Estimates, from a fitted model

# ML-estimated formation enthalpy [eV/atom]; ML-estimated mean atomic volume [Å³/atom]
Hf3CuO8, -3.1 11.27
Zn3Si2Ge2S11, -0.80 21.6
FeNiRh2, -0.13 12.83
Zn3Ni20Te6, -0.22 14.02
Cs6Nb2Hg3Cl22, -1.7 31.0
mercury(II) hydride, 0.26 15.07
SbFe, -0.08 17.70
orthorhombic Mg2Pd (No. 70), -0.51 18.44
NaCu5, 0.03 14.19
I-42m Ag2CoGeSe4, -0.27 23.8
ScIn2, -0.50 22.6
Mn2Ni3, -0.16 12.06
thallium tribromide, -0.58 33.8
R-3c Ag9KTe5, -0.23 24.9
AsAu2, 0.06 18.56
Ge3Sb2, -0.02 24.1
europium dibromide, -2.4 31.8
Cs1.74Rb0.26Mo3O10, -2.1 18.08
ZnAs4O11, -1.5 12.44
cobalt(II) hydride, 0.03 5.79
CuGe2N4O7, -0.69 14.62
NaHfFeO4, -2.7 12.01
CsRb2Cr2CoO9, -1.9 17.84
Ho2SCl2O5, -2.8 16.41